# Surrogate-model predictions for possibly hypothetical materials (not first-principles results)

[ML-r2SCAN+rVV10] Tl2TeI2Br4 (space group Pmn2_1, no. 31): effective mass of electrons = 0.8 m_0
[ML-r2SCAN] GaAlV2O6 (space group R3): effective mass of electrons = 9 m_0
[ML-r2SCAN] Cr2PdO7 (space group P2_1/c, no. 14): effective mass of electrons = 3 m_0
[ML-r2SCAN+U] NiAg2SrF6 (space group P2_1/c, no. 14): effective mass of electrons = 0.5 m_0
[ML-r2SCAN] Pb24AlTiScO39 (space group Pnma, no. 62): effective mass of electrons = 1.1 m_0
[ML-r2SCAN+rVV10] FrCsCdBr4 (space group P21): effective mass of electrons = 0.4 m_0
[ML-r2SCAN+rVV10] RbSiH (space group P21): effective mass of electrons = 0.5 m_0
[ML-r2SCAN+rVV10] NaH2Cl4 (space group P-1, no. 2): effective mass of electrons = 2.7 m_0
[ML-r2SCAN+U] Nb2Ni4O9 (space group Pnna, no. 52): effective mass of electrons = 6 m_0
[ML-r2SCAN+rVV10] C10H5F3N4S (space group P63/mmc): effective mass of electrons = 5 m_0
[ML-r2SCAN+U+rVV10] Mn2IBrCl2 (space group R3m, no. 160): effective mass of electrons = 1.9 m_0
[ML-r2SCAN] YIn3Se6 (space group P3m1): effective mass of electrons = 0.17 m_0
[ML-r2SCAN] CdTl2Rb2F6 (space group C2/m, no. 12): effective mass of electrons = 0.7 m_0
[ML-r2SCAN+rVV10] C12H14N2O2S2 (space group P-1): effective mass of electrons = 4 m_0
[ML-r2SCAN] KGaC2O6 (space group P-1, no. 2): effective mass of electrons = 0.9 m_0
[ML-r2SCAN] MgCs2Ge4 (space group Imm2, no. 44): effective mass of electrons = 0.6 m_0